Estimated by a model fitted to DFT

With ML-predicted HSE06 hybrid DFT, we obtain for Ge on C's site next to In on C's site in C (Fd-3m) an E<sub>b</sub> (E<sub>F</sub> at the CBM, positive = bound) of -2.79 eV.